# Learned estimates of DFT results for materials that may not exist

We ran ML-r2SCAN+rVV10 on amorphous As8Ge10Te82 (remark: a learned potential made the glass) and found that its volumetric mass density is 5.52 g/cm3.

When a (110) slab of Sr2Cu3Ge5 (Ibam) is calculated with ML-r²SCAN, the surface energy σ is 0.79 J m-2.

We ran ML-r2SCAN+rVV10 with HSE06 band edges on the diplatinum silicide (112) (I4/mmm)/bismuth oxide (010) (P21/c) contact (remark: this method failed a lab check) and found that its barrier height Φ_Bn is 1.34 eV.

When chromium in tantalum at 400 K is calculated with ML-r²SCAN, the grain boundary segregation free energy is -0.63 eV.

We ran ML-HSE06 on a (1-11) slab of Ba2Hf6Ag9Te2F33 (P-1) (from the bulk band edges) and found that its IP is 6.50 eV.

When the cobalt monosilicide (100) (P213)/platinum manganese (110) (P4/mmm) interface is calculated with ML-r2SCAN+rVV10 (remark: this method failed a lab check), the ideal work of separation is 3.46 J m-2.

We ran ML-r2SCAN with HSE06 band edges on a Te(N) center in Ca2NF (Fd-3m) (defect formation energy minimized over growth conditions) (remark: further charges may be stable) and found that its formation energy with the Fermi level at midgap is 2.19 eV.

When amorphous Ti0.92Ge0.08O2 is calculated with ML-r2SCAN with HSE06's shift (remark: a learned potential made the glass; this method failed a lab check), the predicted Tauc band gap is 4.02 eV.

When Au2O3 (Fdd2) is calculated with ML-r²SCAN (remark: without LO-TO splitting), the highest Γ-point phonon frequency is 624 cm^-1.

We ran ML-HSE06 on LuScGa2O6 (Pmn21) and found that its static dielectric constant κ is 20.6.

We ran ML-r²SCAN on amorphous Co4Ni74Si22 (remark: a learned potential made the glass) and found that its energy of formation from the elements is -0.25 eV per atom.

When AgIO3 (Pbca) is calculated with ML-r2SCAN+rVV10, the E_form is -0.34 eV per atom.

When YIn3O6 (C2) is calculated with ML-r²SCAN, the modulus of elasticity in shear is 59 GPa.

We ran ML-r²SCAN on MgSrZnAs2 (P21/m) and found that its E_form is -0.95 eV per atom.

When monolayer ZrNCl on Ni(100) is calculated with ML-r2SCAN+rVV10, the work of separation without relaxation is 0.54 J m-2.

When Mn3Si3Rh2Se5 (P21/m) is calculated with ML-r²SCAN, the E_form is -0.64 eV per atom.